Neural-network predictions for real and hypothetical materials

crystal  space group  method  result
RhMo  Pm-3m  ML-r2SCAN, from the Fermi surface  mean plasma energy ħω_p 8.55 eV
hexagonal Zr<sub>2</sub>Nb<sub>2</sub>Co<sub>17</sub>Rh  P6<sub>3</sub>/mmc, hexagonal  ML-r²SCAN  ω<sub>p</sub> 2.57 eV
tetragonal Mg<sub>2</sub>Rh<sub>4</sub>Pt<sub>2</sub>B  I4/mmm, tetragonal  ML-r²SCAN  ω<sub>p</sub> 4.91 eV
LiIr4Al3  I4/mmm  ML-r2SCAN, from the Fermi surface  mean plasma energy ħω_p 7.13 eV
hexagonal Lu<sub>5</sub>Ga<sub>3</sub>  P6<sub>3</sub>/mcm, hexagonal  ML-r2SCAN+rVV10  ω<sub>p</sub> 1.93 eV
tetragonal Nb<sub>2</sub>AuGa  P4/mmm, tetragonal  ML-r²SCAN  ω<sub>p</sub> 5.53 eV
WTh2N3  Immm  ML-r²SCAN  ω<sub>p</sub> 4.09 eV
tetragonal Yb<sub>5</sub>Sn<sub>3</sub>  I4/mcm, tetragonal  ML-r²SCAN  ω<sub>p</sub> 1.34 eV
monoclinic Pd<sub>2</sub>InGe  P2<sub>1</sub>/m, monoclinic  ML-r²SCAN  ω<sub>p</sub> 5.53 eV
Y6AgF4  Cmcm  ML-r²SCAN  ω<sub>p</sub> 2.27 eV
orthorhombic Zr<sub>4</sub>Ti<sub>8</sub>Sb<sub>9</sub>N<sub>3</sub>  Fddd, orthorhombic  ML-r²SCAN  ω<sub>p</sub> 2.07 eV
hexagonal Sr<sub>2</sub>FeAl<sub>3</sub>  P6<sub>3</sub>/mmc, hexagonal  ML-r²SCAN  ω<sub>p</sub> 2.34 eV
monoclinic CuGaSn<sub>13</sub>Si<sub>17</sub>  Pm, monoclinic  ML-r²SCAN  ω<sub>p</sub> 1.68 eV
tetragonal Zr<sub>2</sub>Ir<sub>4</sub>SnAs<sub>3</sub>  P-4m2, tetragonal  ML-r²SCAN  ω<sub>p</sub> 3.14 eV
hexagonal Nb<sub>4</sub>Ga<sub>3</sub>Si<sub>6</sub>N<sub>3</sub>  P6<sub>3</sub>/mmc, hexagonal  ML-r²SCAN  r2SCAN plasma frequency 2.97 eV
tetragonal GeMoPt<sub>2</sub>  P4/mmm, tetragonal  ML-r²SCAN  ω<sub>p</sub> 5.14 eV
monoclinic Li<sub>3</sub>Dy<sub>2</sub>Y<sub>18</sub>Si<sub>6</sub>Ni<sub>7</sub>  C2/m, monoclinic  ML-r²SCAN  ω<sub>p</sub> 1.43 eV
trigonal Ti<sub>7</sub>Pt<sub>2</sub>C<sub>6</sub>  P-3m1, trigonal  ML-r²SCAN  ω<sub>p</sub> 3.02 eV
orthorhombic TiMoTc  Cmmm, orthorhombic  ML-r²SCAN  ω<sub>p</sub> 5.99 eV
TbFeBi5S6O6  C2/m  ML-r2SCAN+rVV10  ω<sub>p</sub> 1.07 eV
tetragonal MnBiTe<sub>2</sub>Se<sub>2</sub>  P4/mmm, tetragonal  ML-r2SCAN+rVV10  ω<sub>p</sub> 4.77 eV
monoclinic NiGeBi<sub>2</sub>Pd<sub>4</sub>  Pm, monoclinic  ML-r²SCAN  ω<sub>p</sub> 4.68 eV
tetragonal MgNi<sub>4</sub>Zn<sub>2</sub>Si  P4/mmm, tetragonal  ML-r²SCAN  ω<sub>p</sub> 5.90 eV
tetragonal Ti<sub>4</sub>MnPd<sub>3</sub>  P4/mmm, tetragonal  ML-r²SCAN  ω<sub>p</sub> 3.89 eV
cubic NiRhCuIn  F-43m, cubic  ML-r²SCAN  ω<sub>p</sub> 4.94 eV
tetragonal La<sub>5</sub>InTe<sub>4</sub>  I4/m, tetragonal  ML-r2SCAN+rVV10  ω<sub>p</sub> 2.98 eV
orthorhombic Al<sub>2</sub>SnGa<sub>2</sub>  Amm2, orthorhombic  ML-r²SCAN  ω<sub>p</sub> 8.58 eV
cubic FeNiCuGe<sub>2</sub>  F-43m, cubic  ML-r²SCAN  ω<sub>p</sub> 3.88 eV
monoclinic ZrWN<sub>2</sub>  P2<sub>1</sub>/m, monoclinic  ML-r2SCAN, from the Fermi surface  mean plasma energy ħω_p 4.39 eV
MnCr7Fe8MoW7  Amm2  ML-r²SCAN  ω<sub>p</sub> 2.37 eV
hexagonal TbCdGa  P-62m, hexagonal  ML-r²SCAN  ω<sub>p</sub> 1.57 eV
tetragonal As<sub>4</sub>PSe<sub>3</sub>  I4/mmm, tetragonal  an ML model of the bands' velocities (r2SCAN, with PBEsol's spin-orbit correction)  r2SCAN plasma frequency 6.50 eV